Estimates, from a fitted model

Table. ML-estimated resistivity ρ [μΩ cm].
GdFe2Ag3 | 65
Zr2CN | 22.7
Eu5MnPb3 | 264
Mg0.7Ca0.3FeNiAs2 | 153
EuPd0.1Pt1.9 [Fd-3m, No. 227] | 70
AlZn5 | 10.1
SrLi2Mn2C0.04N1.96 | 554
Nb3CoSe6 | 308
CaB9Pt2 | 49.8
CoPtSi | 128
HoNi2Mo2C | 69
SmTmFeSi2Ni11 | 74
LaZnSn | 112
Ba2Lu2Ge2Ag2Si | 99
NaRu2O6 [Fd-3m, No. 227] | 370
YHo5Pd | 139